These calculated values have been blurred a little, so none is exact

When Sn migration by the interstitial mechanism in TiO2 [I41/amd] (anatase, charge +4) is calculated with approximate HSE06 (remark: In r2SCAN a form with the displaced host atom further from the guest, or the host further rearranged, lies up to 0.2 eV below the lowest compact form), the ΔEm for 3D migration is 1.66 eV.

When diffusion of interstitial Fe in bulk 2H-tungsten diselenide [P63/mmc, #194] (q=0, unpaired electrons: 2) is calculated with approximate r2SCAN, the migration energy in the (0 0 1) plane is 1.02 eV.

We ran approximate r2SCAN on diffusion of interstitial W in bixbyite indium(III) oxide [Ia-3, #206] (q=+6) (remark: r2SCAN's barrier changed by -1.14 eV from the smaller supercell to the larger, so it may not be converged in the cell's size; In r2SCAN a form with the displaced host atom further from the guest, or the host further rearranged, lies up to 1.2 eV below the lowest compact form) and found that its ΔEm for 3D migration is 1.71 eV.

When diffusion of interstitial Si in wurtzite zinc oxide [P63mc, #186] (q=+4) is calculated with approximate r2SCAN, the migration energy in the (0 0 1) plane is 2.36 eV.

When F migration by the interstitial mechanism in NiSi2 [Fm-3m] (fluorite-type) is calculated with approximate r2SCAN, the ΔEm for 3D migration is 0.95 eV.

When diffusion of interstitial Mn in zinc-blende ZnTe [F-43m, #216] (q=+2, unpaired electrons: 5) is calculated with approximate r2SCAN, the ΔEm for 3D migration is 0.17 eV.

When Sb migration by the interstitial mechanism in ZnS [F-43m] (zinc-blende, charge -1) is calculated with approximate HSE06 (remark: In r2SCAN a form with the displaced host atom further from the guest, or the host further rearranged, lies up to 0.2 eV below the lowest compact form), the ΔEm for 3D migration is 0.23 eV.

When diffusion of interstitial H in zinc-blende cadmium telluride [F-43m, #216] (q=-1) is calculated with approximate HSE06, the ΔEm for 3D migration is 0.22 eV.

We ran approximate HSE06 on Sb migration by the interstitial mechanism in InGaAs2 [P-4m2] (ordered zinc-blende, charge +1) (remark: The search reached its limit of time before it had tried every likely hop, so a lower path is likelier than usual) and found that its migration barrier Em in the [1 0 0] direction is 0.8 eV.

When diffusion of interstitial Br in wurtzite gallium nitride [P63mc, #186] (q=+1) is calculated with approximate r2SCAN (remark: In r2SCAN a form with the displaced host atom further from the guest, or the host further rearranged, lies up to 0.2 eV below the lowest compact form), the migration energy in the (0 0 1) plane is 1.64 eV.

When diffusion of interstitial Li in ordered ferroelectric Hf0.5Zr0.5O2 [Pc, #7] (q=+1) is calculated with approximate r2SCAN, the migration barrier Em in the [1 0 0] direction is 1.29 eV.

When diffusion of interstitial Cl in zircon-type ZrSiO4 [I41/amd, #141] (q=+1) is calculated with approximate r2SCAN, the migration barrier Em in the [0 0 1] direction is 0.25 eV.

When Li migration by the interstitial mechanism in ZrO2 [P21/c] (monoclinic, charge +1) is calculated with approximate r2SCAN, the migration energy in the (1 0 0) plane is 0.71 eV.

We ran approximate HSE06 on diffusion of O-site C via O vacancies in polar orthorhombic hafnia [Pca21, #29] (q=-2) and found that its migration barrier Em in the [0 0 1] direction is 2.51 eV.

When diffusion of interstitial Pd in rutile germania [P42/mnm, #136] (q=0) is calculated with approximate r2SCAN, the migration barrier Em in the [0 0 1] direction is 0.08 eV.

When diffusion of interstitial Ag in rhombohedral LAO [R-3c, #167] (q=+1) is calculated with approximate HSE06, the ΔEm for 3D migration is 0.72 eV.